Machine-learning estimates, not calculations

1. h-BN (P63/mmc), Ni on the B sublattice with an extra Li atom between lattice sites as its nearest neighbour: ML-predicted HSE06 pair binding energy at total charge +1 0.67 eV
2. monoclinic ZrO2 (P21/c), Cu_i defect next to Nb at a site normally held by Zr: ML-HSE06 energy released by the reaction Nb_Zr(0) + Cu_i(+1) → Nb_Zr–Cu_i(+1) 0.31 eV